These calculated values have been blurred a little, so none is exact

Within approximate hybrid DFT (HSE06), a complex of Si substituting for Al and Mg substituting for Al in rhombohedral LaAlO<sub>3</sub> (space group #167) is found to have a binding energy (positive if they attract) (Fermi level at mid-gap) of 0.51 eV.
A complex of Cu in an interstitial position and Zn substituting for Al in alpha-Al<sub>2</sub>O<sub>3</sub> was studied in approximate hybrid DFT (HSE06) (remark: the host may rearrange around Zn_Al–Cu_i(-2); Zn_Al–Cu_i can rearrange into a lower defect), where its transition level above valence band (0/-2) equals 7.38 eV.
A complex of a substitutional Sn impurity and a substitutional S impurity in diamond cubic Si was studied in approximate hybrid DFT (HSE06), where its binding energy (positive if they attract) (between neutral defects) equals 0.44 eV.
A complex of W substituting for Hf and Sc substituting for Hf in monoclinic HfO<sub>2</sub> was studied in approximate hybrid DFT (HSE06) (remark: some electrons of W_Hf(-3) may be the host's own), where its binding energy (positive if they attract) (Fermi level at the conduction band's bottom) equals -0.31 eV.
Within approximate hybrid DFT (HSE06), a complex of a vacant Si site and P substituting for Si in 4H-SiC (space group #186) (remark: P_Si–v_Si(+1) can rearrange into a lower defect; P_Si–v_Si can rearrange into a lower defect; v_Si can rearrange into a lower defect) is found to have a binding energy (positive if they attract) (P_Si(+1) + v_Si(0) → P_Si–v_Si(+1)) of 0.03 eV.
A complex of Ti substituting for Zr and Ge substituting for Zr in monoclinic ZrO<sub>2</sub> was studied in approximate hybrid DFT (HSE06) (remark: the host may rearrange around Ge_Zr–Ti_Zr(+2); the host may rearrange around Ti_Zr(+2)), where its binding energy (positive if they attract) (Fermi level at the host's own trapped hole's level) equals 0.41 eV.
A complex of a vacant Ga site and Al substituting for Ga in wurtzite GaN was studied in approximate hybrid DFT (HSE06), where its binding energy (positive if they attract) (Al_Ga(0) + v_Ga(-2) → Al_Ga–v_Ga(-2)) equals -0.04 eV.
B on Al's site next to B on Al's site in wurtzite AlN (space group P63mc) was studied in approximate hybrid DFT (HSE06), where its binding energy (positive if they attract) (B_Al(0) + B_Al(0) → B_Al–B_Al(0)) equals -0.09 eV.
A complex of Al substituting for La and Al substituting for La in A-type La<sub>2</sub>O<sub>3</sub> was studied in approximate hybrid DFT (HSE06) (remark: some electrons of Al_La–Al_La(-2) may be the host's own), where its transition level above valence band (0/-2) equals 4.8 eV.
Ag migration by the interstitial mechanism in Si3N4 (space group P63/m) (β-phase, charge 0, unpaired electrons: 1) was studied in approximate hybrid DFT (HSE06), where its migration barrier (along [0 0 1]) equals 0.37 eV.
Within approximate hybrid DFT (HSE06), C on O's site next to C on O's site in HfZrO4 (space group Pc) (an ordered alloy) (remark: a level of C_O–C_O may be missing) is found to have a binding energy (positive if they attract) (between neutral defects) of 4.96 eV.
Migration of the N interstitial in cuprite Cu<sub>2</sub>O (+1 charge state, unpaired electrons: 2) was studied in approximate DFT (r2SCAN), where its migration barrier (in all three dimensions) equals 0.8 eV.
Within approximate hybrid DFT (HSE06), Be on Ga's site next to In on Ga's site in beta-Ga2O3 (space group C2/m) is found to have a binding energy (positive if they attract) (Fermi level at mid-gap) of 0.06 eV.